Output of a DFT surrogate for possibly hypothetical materials (not simulated directly):

ML-r²SCAN run on CdTe(110) with a Ni₃Sb overlayer finished: interface energy E_int = 0.75 J/m²
ML-r²SCAN run on YCu2 on GaP(001) finished: interface energy E_int = -0.95 J/m²
ML-r²SCAN run on ZrC on ZnTe(110) finished: interface energy E_int = 0.57 J/m²
ML-r²SCAN run on Ge(111) with a SrSi overlayer finished: interface energy E_int = -0.11 J/m²
ML-r²SCAN run on La2Ni3 on CdS(0001) finished: interface energy E_int = -2.71 J/m²
ML-r²SCAN run on In₂AsP(001) with a TaCr₂ overlayer finished: interface energy E_int = 0.62 J/m²
ML-r²SCAN run on PdSn on Si(110) finished: interface energy E_int = 0.66 J/m²
ML-r²SCAN run on Ge(110) with a LaGa₂ overlayer finished: interface energy E_int = 0.25 J/m²
ML-r²SCAN run on HfMo2 on Ge(110) finished: interface energy E_int = 0.41 J/m²
ML-r²SCAN run on GaN(0001) with a Sn overlayer finished: interface energy E_int = 1.13 J/m²
ML-r²SCAN run on ZnS(001) with a Lu₃Si₅ overlayer finished: interface energy E_int = -0.48 J/m²
ML-r²SCAN run on α-Ga₂O₃(0001) with a Zr₂Pd overlayer finished: interface energy E_int = -4.24 J/m²
ML-r²SCAN run on Hf5Si3 on Ga2AsSb(001) finished: interface energy E_int = 0.42 J/m²
ML-r²SCAN run on TiPt8 on GaSb(001) finished: interface energy E_int = -0.21 J/m²
ML-r²SCAN run on InGaAs₂(110) with a Cr₃Si overlayer finished: interface energy E_int = 2.06 J/m²
ML-r²SCAN run on CuAl on AlN(0001) finished: interface energy E_int = 1.97 J/m²
ML-r²SCAN run on GaSb(110) with a PtSi overlayer finished: interface energy E_int = 0.47 J/m²
ML-r²SCAN run on CdZnTe₂(001) with an ErZn₁₂ overlayer finished: interface energy E_int = 0.60 J/m²
ML-r²SCAN run on AlGaN₂(000-1) with a Cu₃Se₂ overlayer finished: interface energy E_int = 1.67 J/m²
ML-r²SCAN run on 4H-SiC(0001) with a ScCu overlayer finished: interface energy E_int = 1.00 J/m²
ML-r²SCAN run on AlSb(001) with a ZrNi₃ overlayer finished: interface energy E_int = 0.74 J/m²
ML-r²SCAN run on 6H-SiC(000-1) with a TaRu overlayer finished: interface energy E_int = 1.21 J/m²
ML-r²SCAN run on InP(100) with an YC₂ overlayer finished: interface energy E_int = -0.38 J/m²
ML-r²SCAN run on Pd on ZnO(0001) finished: interface energy E_int = 1.33 J/m²